{"formula": "FeNi3Pd2", "sg": "C2/m, #12", "xc": "ML-r2SCAN meta-GGA", "lead of parallel spins over the best other order [meV per magnetic atom]": 22}
{"formula": "Ti3Co4Ir", "sg": "R-3m, #166", "xc": "ML-r2SCAN meta-GGA", "size of the spin polarisation at Fermi level [%]": 52.1}
{"formula": "Mg2YSc9", "sg": "R-3m, #166", "xc": "ML-r2SCAN meta-GGA", "least unscreened plasma energy over polarisations [eV]": 1.50}
{"formula": "Ag2Cd2Te3", "sg": "R-3m, #166", "xc": "ML-r2SCAN meta-GGA", "reflectance (450 nm) [%]": 44.0}
{"formula": "CrSbO3", "sg": "R-3c", "xc": "ML-r2SCAN+U", "magnetisation [T]": 0.007}
{"formula": "Au3Zn", "sg": "Imm2, #44", "xc": "ML-r2SCAN meta-GGA", "Debye temperature [K]": 161}
{"formula": "Sr2ZnIrO6", "sg": "C2221, #20", "xc": "ML-r2SCAN and HSE06", "ionic permittivity": 16.2}
{"formula": "CaLa5Cd3Pt", "sg": "Imm2, #44", "xc": "ML-r2SCAN+rVV10", "density [g/cm³]": 6.91}